Approximate values: calculated results with some random noise added.

Approximate r2SCAN (Ansatz, unrelaxed, k points: 2) shift of the electron barrier for Ga for Si in the film (site 1, with 2 Ti and 4 Si as neighbours) at a contact of amorphous Ti0.50Si0.50 on Si, sample 6: 0.13 eV.
Modelling substitutional Ga on Si site 1 of plane 3, with 4 Si nearest neighbors, in sample 1 of an amorphous Ti0.50Si0.50 contact to Si with approximate HSE06 with spin–orbit coupling, one finds that the shift of the electron barrier is 0.3 eV.
For the shift of the electron barrier of substitutional In on Si site 1 of plane 2, with 4 Si nearest neighbors, in sample 2 of an amorphous Ti0.33Si0.67 contact to Si, approximate HSE06 with spin–orbit coupling yields about -0.04 eV.
In this work, the shift of the electron barrier for boron replacing silicon at site 1 (surrounded by 2 Ge and 2 Si) in atomic layer 1 of sample 2 of an amorphous Ti0.33(Si,Ge)0.67 contact on Si0.5Ge0.5 at the approximate r2SCAN (Ansatz, on VASP's structure) level is 0.3 eV.
Result for the carbon dopant replacing silicon at film site 2, next to 4 Ti and 4 Si atoms, in sample 3 of an amorphous Ti0.50Si0.50 contact to silicon, approximate r2SCAN (Ansatz, unrelaxed) level, shift of the electron barrier: about 0.05 eV.
Approximate HSE06 with spin–orbit coupling | the phosphorus interstitial at site 3 (1 Ti and 4 Si neighbours) in an amorphous Ti0.50Si0.50 contact layer on silicon (sample 6) | shift of the electron barrier | about 0.15 eV
In the case of wide model 1 of the a-Ti0.50Si0.50/Si interface with B_Si in plane 4 (site 1, 4 Si in the first shell), the shift of the electron barrier from approximate HSE06 with spin–orbit coupling is about 0.37 eV.
This section concerns the B_Si defect coordinated to 1 Zr and 3 Si at site 2 in plane 1 of Si/a-Zr0.50Si0.50 junction sample 3, whose shift of the electron barrier in approximate r2SCAN (Ansatz, unrelaxed, k points: 4) is 0.15 eV.
